# Approximate values from a learned model for real and hypothetical materials (not calculations)

* Gd$_{2}$Te$_{2}$O$_{5}$(TeO$_{3}$)$_{2}$ [P2$_{1}$/c]: ML-r2SCAN shifted to the HSE06 gap lowest photon energy with direct absorption coefficient α$_{dir}$ ≥ 10 μm⁻¹ 4.95 eV
* NiGe(PO$_{4}$)$_{2}$ [R3]: ML-r2SCAN+U and HSE06 highest shear-mode piezoelectric charge coefficient 1.60 pC/N
* Cs$_{3}$AmAtCl$_{12}$ [I4/mmm]: ML-r2SCAN+rVV10 universal anisotropic index 0.79
* CaS2O7 [P-1]: ML-HSE06 RI 1.438
* ordered Hf$_{1.5}$Zr$_{0.5}$Si [Fmm2]: ML-r2SCAN formation energy E$_{f}$ calculated with spin–orbit coupling (SOC) -0.78 eV per atom
* ordered V$_{3}$As$_{0.2}$P$_{12.8}$ [C2]: ML-r2SCAN DOS spin polarization at E$_{F}$ 26 %
* BaLu$_{2}$Se$_{4}$ [Pnma], (100) surface, from the bulk band edges: ML-r2SCAN+rVV10 electron affinity 2.49 eV
* InUSe$_{2}$ [R3m]: ML-r2SCAN rms Fermi velocity ⟨v_F²⟩^(1/2) 2.93 ×10⁵ m/s
* Ni$_{2}$Rh$_{3}$Ag [P$\bar{3}$m1]: ML-r2SCAN estimated band gap with SOC 0.00 eV
* YGaTeO$_{6}$ [P$\bar{3}$1c]: ML-r2SCAN electron eff. mass (ab plane) 0.47 m0
* Cs$_{3}$CrBr$_{6}$ [R$\bar{3}$c]: ML-r2SCAN+U+rVV10 magnetic moment 0.121 μB per atom
* RbPtS [P2$_{1}$3]: ML-r2SCAN Im ε$_{inter}$ at ħω = 0.75 eV 12.0
* LaMg2TaN4 [Pmn21]: ML-r2SCAN phonon free energy at 100 K 66.6 meV per atom
* BaCoBi$_{2}$ [Cmmm]: ML-r2SCAN+rVV10 smallest principal plasma frequency 1.41 eV
* silver gallium oxide [R$\bar{3}$m], magnesium incorporated on the gallium sublattice (Mg$_{Ga}$): ML-HSE06 (remark: further charges may be stable) charge-state transition level (0/1−) under the CBM 1.92 eV
* ordered Ga$_{0.5}$Al$_{0.5}$SiCN [Pm]: ML-r2SCAN shifted to the HSE06 gap η$_{max}$ of an ideal 0.5 μm thick solar cell (direct transitions only) 0.0 %